Calculated results with some random noise added

[approximate HSE06] wurtzite GaN, complex of a Si_Ga substitution and a V_N vacancy (remark: Si_Ga–v_N(+4) may not be converged): ε(+4/+2) − E_V = 0.03 eV
[approximate HSE06] α-Al2O3, complex of a C_O substitution and F replacing an O atom: transition level above valence band (+1/0) = 3.33 eV
[approximate HSE06] monoclinic HfO2 (space group P21/c), Nb on Hf's site next to S on O's site (remark: a level of Nb_Hf–S_O may be missing): (+3/+1) level measured from the valence band maximum = 1.64 eV
[approximate HSE06] monoclinic ZrO2, La at a site normally held by Zr in the first coordination shell of an empty O lattice site: transition level for -1/-2 relative to the VBM = 4.93 eV
[approximate HSE06] bixbyite Sc2O3, Zr substituting for Sc next to a vacant O site: ε(-1/-2) above the valence band maximum = 5.76 eV
[approximate HSE06] diamond, Al on C's site next to interstitial C (remark: Al_C–C_i(+3) has rearranged away from the named sites; Al_C–C_i(+3) may not be converged; Al_C–C_i(+2) has rearranged away from the named sites): +3/+2 charge-state transition energy above the VBM = 0.1 eV
[approximate HSE06] wurtzite AlN, nearest-neighbor pair of a vacancy on the N site and Li substituting for Al: location of ε(-1/-2) above the valence band edge = 5.25 eV
[approximate HSE06] rhombohedral LaAlO3 (space group R-3c), Si_Al-V_La pair: transition level for -1/-2 relative to the VBM = 0.61 eV
[approximate HSE06] h-BN (space group P63/mmc), N at a B site (remark: N_B(+2) may not be converged): thermodynamic +2/+1 level above the valence band = 0.15 eV
[approximate HSE06] germanium, vacancy on the Ge sublattice adjacent to a single B atom replacing Ge: thermodynamic charge transition level (0/-1) from the valence band = 0.06 eV
[approximate HSE06] alpha-quartz SiO2 (space group P3221), Sn_Si substitutional defect and substitutional Al on the Si site side by side (remark: some electrons of Al_Si–Sn_Si(-2) may be the host's own): -1/-2 level relative to the VBM = 7.24 eV
[approximate HSE06] zinc-blende GaSb, Be in place of one Ga atom paired with a V_Sb vacancy (remark: the host may rearrange around Be_Ga–v_Sb(-2)): E(0/-2) − E_VBM = 0.63 eV
[approximate HSE06] zinc-blende InP (space group F-43m), nearest-neighbor pair of a vacant phosphorus site and tin substituting for indium (remark: at or just beyond a band edge in HSE06): 0/-1 thermodynamic level (from VBM) = 1.62 eV
[approximate HSE06] 4H-SiC, B_Si substitution next to substitutional Be on the Si sublattice: transition level above valence band (0/-1) = 0.2 eV
[approximate HSE06] rutile TiO2, complex of aluminum substituting for titanium and the oxygen vacancy (remark: sensitive to the host's soft mode): thermodynamic charge transition level (+2/+1) from the valence band = 0.43 eV